Predictions of a model fitted to DFT for possibly hypothetical materials (not simulated directly):

ML-r²SCAN predicts that the (100) surface of Ag3VSe4 (P-43m) has an ionization potential (IP) of 4.35 eV.

ML-r2SCAN+rVV10 predicts that La2Te2S (Pnma) has a formation energy of -2.10 eV per atom.

ML-r2SCAN+rVV10 predicts that 70.1HfO2·29.9Nb2O5 glass (remark: a learned potential made the glass) has an energy of formation ΔEf of -3.30 eV per atom.

ML-r2SCAN+rVV10 predicts that cubic KCl(100) grown on rock-salt NaI(100) (remark: this method failed a lab check) has an ideal work of separation of 0.24 J m-2.

ML-r2SCAN+U gives the uranium tantalum oxide U2Ta6O19 (Cmcm) (calculated at 300 K) a κL (isotopically pure) of 5.0 W/(m K).

an ML model of a dielectric-dependent hybrid with spin–orbit coupling gives the junction between SrHfO3 and KTaxNb1−xO3 (x = 0.75) grown on LaAl0.75Y0.25O3(001) (remark: this method failed a lab check) a CBM of KTa0.75Nb0.25O3 relative to SrHfO3 of -2.61 eV.

an ML model of a dielectric-dependent hybrid with spin–orbit coupling gives SrHfO3/NaTaO3 on BaZr0.75Sn0.25O3(001) (remark: this method failed a lab check) a VBM of SrHfO3 relative to NaTaO3 of -0.54 eV.

ML-r²SCAN gives the sodium strontium tin selenide NaSrSnSe (Pna21) (remark: without LO-TO splitting) a highest Γ-point phonon frequency of 194 cm⁻¹.

ML-HSE06 with spin–orbit coupling gives GaAs0.9375Sb0.0625/GaAs0.625P0.375 on Sn(110) (remark: this method failed a lab check) a CBM of GaAs0.625P0.375 relative to GaAs0.9375Sb0.0625 of 0.18 eV.

ML-HSE gives Ga11Ge71Si18 glass (remark: a learned potential made the glass) an estimated gap without tail states of 1.72 eV.

ML-r2SCAN+rVV10 gives 51HfO2·22SiO2·19ZrO2·8SrO glass (remark: a learned potential made the glass) a gravimetric density of 6.68 g/cm^3.

ML-HSE gives the (110) surface of strontium aluminum phosphide Sr3Al2P4 (C2/c) (from the bulk band edges) an ionization potential (IP) of 3.84 eV.

ML-r2SCAN+rVV10 gives Nb14Si52Sb12S22 glass (remark: a learned potential made the glass) a gravimetric density of 3.72 g/cm^3.

ML-r²SCAN gives a single ruthenium impurity atom in Sn (I41/amd) a solution energy relative to the elemental solute of 0.96 eV.

ML-r2SCAN+rVV10 with HSE06 band edges predicts that F-43m ScPdSb(110) on Pnma GeSe(100) has a VBM of ScPdSb relative to GeSe of 0.89 eV.

ML-r2SCAN with HSE06 band edges predicts that V_Mo in barium molybdenum oxide Ba3Mo2O9 (R-3c) (remark: further charges may be stable) has an E(+/0) - E_VBM of 1.67 eV.

ML-r²SCAN gives a neutral Rh vacancy in RhNiAg2 (R-3m) (Rh-rich) a formation energy E_f of 0.95 eV.

ML-r2SCAN+rVV10 with HSE06 band edges predicts that the cubic Rb2O(111)/hexagonal K3As(0001) interface has a VBM of Rb2O relative to K3As of -1.09 eV.

ML-r2SCAN with HSE06's shift predicts that Pb25As17Se58 glass (remark: a learned potential made the glass; this method failed a lab check) has an estimated Tauc gap of 1.36 eV.

ML-r2SCAN+rVV10 gives two-layer AgCl(H2O)2 (remark: this method failed a lab check) a W_sep of 0.492 J m-2.

ML-r²SCAN gives BaTeO3 (R3c) a static relative permittivity of 15.2.

ML-r2SCAN with HSE06's shift gives amorphous Ge7Se67Te26 (remark: a learned potential made the glass; this method failed a lab check) an estimated Tauc gap of 1.02 eV.

ML-HSE06 with spin–orbit coupling predicts that the junction between Ge1−xSnx (x = 0.125) and GaAs1−xPx (x = 0.875) grown on AlAs0.25P0.75(001) (remark: this method failed a lab check) has a CBM of GaAs0.125P0.875 relative to Ge0.875Sn0.125 of 0.35 eV.

ML-r²SCAN gives the tin indium phosphide Sn20In3P6 (Fm-3m) an estimated band gap of 0.00 eV.

ML-r2SCAN with HSE06 band edges gives N on O's site in Ga(IO3)3 (P63) (remark: further charges may be stable) an E(0/−) - E_VBM of 2.14 eV.

ML-HSE predicts that RbAgSnS2 (C2/m) has an estimated band gap of 1.80 eV.

ML-HSE06 with spin–orbit coupling predicts that the junction between Ge and In0.1875Al0.8125As0.9375Sb0.0625 grown on Si0.375Ge0.625(001) (remark: this method failed a lab check) has a CBM of In0.1875Al0.8125As0.9375Sb0.0625 relative to Ge of -0.07 eV.

ML-r²SCAN predicts that SrY3O2N2 (C2/m) has an estimated band gap of 0.00 eV.

ML-HSE gives amorphous Si55Mg45 oxide (remark: a learned potential made the glass) an estimated energy gap including band tails of 5.43 eV.

ML-DD-RSH-CAM predicts that Zn_Sc in cesium scandium molybdenum oxide CsScMo2O8 (P-3m1) (remark: further charges may be stable) has an E(0/−) - E_VBM of 2.55 eV.

ML-r²SCAN gives CuCd2InS4 (Pmn21) an estimated band gap of 0.66 eV.

ML-r²SCAN gives Re solute in Mo at 700 K a Gibbs free energy of grain boundary segregation of -0.29 eV.